Output of a DFT surrogate for real and hypothetical materials (not simulated directly):

| formula | symmetry | case | method | remark | defect formation energy (DFE) with EF at the center of the band gap, under defect-favoring growth conditions [eV] |
|---|---|---|---|---|---|
| ordered CdSe0.25S0.75 | #31 | interstitial I atom (I_i) | an ML model of the study of a defect (r2SCAN, against HSE06's band edges, with one trapped carrier's self-interaction removed) | further charges may be stable | 2.64 |